# Properties predicted by machine learning for real and hypothetical materials

| Crystal | Symmetry | Method | Second-order elastic constant C11 [GPa] |
|---|---|---|---|
| Zr24In20Ru3Rh | Amm2 | ML-r²SCAN | 176 |
| Hf3Au2Nb4 | C2/m | ML-r²SCAN | 221 |
| rhombohedral K7CaY2Sc15O30 | R32 | ML-r²SCAN | 228 |
| trigonal Ta2NTeSe | P3m1 | ML-r²SCAN+rVV10 | 207 |
| monoclinic V5Ge3N | P2_1/m | ML-r²SCAN | 289 |
| tetragonal KGa4AlTe8 | P-42m | ML-r²SCAN+rVV10 | 53 |
| monoclinic Ca3Zn2Sn4 | C2/m | ML-r²SCAN | 77 |
| hexagonal NdLaPd4Sn2 | P-6m2 | ML-r²SCAN | 163 |
| Tl2In2Te3Se3 | P21 | ML-r²SCAN | 36 |
| monoclinic Ba6ThTeO14 | P2/m | ML-r²SCAN+rVV10 and r²SCAN | 147 |
| NaTi3Cr2Sn2O13 | P-1 | ML-r²SCAN+U | 292 |
| trigonal GdInTeO6 | P312 | ML-r²SCAN | 270 |